Estimates, from a fitted model

# ML-estimated highest optical phonon frequency [wavenumbers]; ML-estimated characteristic Debye temperature [K]; ML-estimated bulk modulus [GPa]; ML-estimated volume per atom [Å³]; ML-estimated enthalpy of formation [eV/at.]
Ca2TiMoO6: 779, 602, 167, 11.46, -3.01
Cs2Ge6LiMnN6: 808, 328, 64, 17.63, -0.25
AgSC: 1497, 208, 38.8, 17.40, 0.18
Ba3AsBr3: 142, 180, 25.9, 39.1, -2.15
EuSiSn: 298, 239, 53, 24.8, -0.59
tetragonal TiGeO4 (I41/amd): 862, 614, 203, 10.78, -2.57
CrAsMoO7: 1029, 383, 58, 13.68, -1.87
Cu2MnAg2(SeO)2: 463, 205, 72, 16.14, -0.62
SrH2CClO3: 3212, 341, 38.8, 12.45, -1.81